Machine-learning estimates, not calculations

Formula & Method & Remark & Work of separation [J/m²] \\
\hline
hexagonal MoP(10-10) on a cubic Mo3Si(100) substrate & estimated r2SCAN+rVV10 & - & 3.65 \\
W(111) [Im-3m] on a cubic Al(110) substrate & estimated r2SCAN+rVV10 & - & 4.67 \\
cubic Ac(110) on a monoclinic Ga2Se3(010) substrate & estimated r2SCAN+rVV10 & this method failed a lab check: work of separation & 2.49 \\
Tl(0001)/corundum-type Ga2O3(11−20) interface & estimated r2SCAN+rVV10 & this method failed a lab check: a work of adhesion's change between two substrates & 0.67 \\
tetragonal CuAl2(110) on a cubic MgAg(110) substrate & estimated r2SCAN+rVV10 & - & 1.98 \\
cubic Cu(110) on a monoclinic Nb6C5(110) substrate & estimated r2SCAN+rVV10 & - & 3.66 \\
hexagonal VP(10-10) on a trigonal MgCl2(0001) substrate & estimated r2SCAN+rVV10 & this method failed a lab check: work of separation & 0.2 \\
Pnma HfSi(210) on P21/m HfS3(001) & estimated r2SCAN+rVV10 & this method failed a lab check: work of separation & 0.93 \\
Pt(111)/diamond-type C(111) interface & estimated r2SCAN+rVV10 & this method failed its lab check & 2.05 \\
I4/mmm In(110) on Fddd RuAl2(111) & estimated r2SCAN+rVV10 & this method failed a lab check: work of separation & 1.82 \\
Cmcm BaPd(010) on Fm-3m BaF2(110) & estimated r2SCAN+rVV10 & this method failed a lab check: work of separation & 0.67 \\
Sn(100)/Ta2C(0001) interface & estimated r2SCAN+rVV10 & this method has passed no lab check, and failed one on pairs that react & 3.23 \\
trigonal SiTe2(01-11) on a tetragonal Sn(100) substrate & estimated r2SCAN+rVV10 & - & 0.56 \\
cubic Li(110) on an orthorhombic FeAl3Si2(110) substrate & estimated r2SCAN+rVV10 & - & 1.79 \\
I4/mmm NbGa3(001) on P42/mnm ZnF2(100) & estimated r2SCAN+rVV10 & this method failed a lab check: work of separation & 0.92 \\
F-43m AlAs(110) on Fd-3m Si(111) & estimated r2SCAN+rVV10 & - & 1.74 \\
hexagonal Nb4AlC3(0001) on an orthorhombic Pd7Se4(110) substrate & estimated r2SCAN+rVV10 & - & 3.8 \\
P63/mcm Hf5Ge3(0001) on Fm-3m InTe(111) & estimated r2SCAN+rVV10 & - & 2.92 \\
P-43m Cu3VSe4(100) on P4/nmm LaOF(001) & estimated r2SCAN+rVV10 & - & 0.62 \\
Ir(111)/NbSi2(11−21) interface & estimated r2SCAN+rVV10 & this method has passed no lab check, and failed one on pairs that react & 5 \\
tetragonal NbTe4(100) on a cubic ScN(100) substrate & estimated r2SCAN+rVV10 & this method failed a lab check: work of separation & 0.51 \\
cubic RuSi(110) on a monoclinic SrGa4O7(001) substrate & estimated r2SCAN+rVV10 & - & 2 \\
cubic K2O(110) on a monoclinic ZrS3(001) substrate & estimated r2SCAN+rVV10 & - & 0.48 \\
Os(0001)/quartz-type SiO2(0001) interface & estimated r2SCAN+rVV10 & this method failed a lab check: a work of adhesion's change between two substrates & 0.39 \\